These calculated values have been blurred a little, so none is exact.

The approximate r2SCAN+rVV10 with HSE06 band edges result for the ΔE$_c$ (top layer relative to the bottom layer) of 1L-MoSSe/1L-tin disulfide is 1.38 eV.
Within approximate r2SCAN (VASP, on a learned potential's structure, cutoff ev: 450, mesh ang: 32, semicore: True), the E$_{seg}$ per defect for a Σ3(111) grain boundary in Mo with C in hole 1 comes to about -2.01 eV.
For Li on Al's site next to Y on Al's site in wurtzite AlN (P63mc), approximate HSE06 hybrid DFT gives the pairing energy (> 0 is attractive) for E$_F$ at midgap as about 0.17 eV.
The approximate r2SCAN meta-GGA value of the ΔE (interface interstitial minus main interface site) for the Na interstitial at the interface between Si$_{0.5}$Ge$_{0.5}$ and the Si(001) substrate (1.69×10¹⁴ per cm²) (remark: the alloy is an ordered stand-in) is 0.0 eV.
If you need the E$_{seg}$ (relative to bulk In$_{0.5}$Al$_{0.5}$P) for the In$_{0.5}$Al$_{0.5}$P/In$_{0.5}$Ga$_{0.5}$P(001) heterostructure with an interfacial P atom replaced by S (0.78×10¹⁴ per cm²), approximate r2SCAN meta-GGA gives -0.06 eV.
The migration barrier height along [0 0 1] for silver interstitial migration in orthorhombic disilicon dinitride oxide (Cmc2$_1$, #36, net charge 0, unpaired electrons: 1), according to approximate r2SCAN meta-GGA, is 0.4 eV.
Within approximate HSE06 + SOC, the ΔE$_v$ (first layer relative to the second layer) for Zn0.75Cd0.25Te/CdS0.3125Se0.6875 on GaSb(001) comes to 0.83 eV.
What does approximate HSE06 hybrid DFT give for the metastable charge-state transition level (2+/1+) under the CBM of the (F$_{\mathrm{C}}$ + B$_{\mathrm{Si}}$) complex in 4H-carborundum? about 1.4 eV.
If approximate r2SCAN+rVV10 with HSE06 band edges is used for P42/ncm AuI(001) on P212121 Rb2S5(001), the resulting ΔE$_v$ (film relative to the substrate) is 0.03 eV.
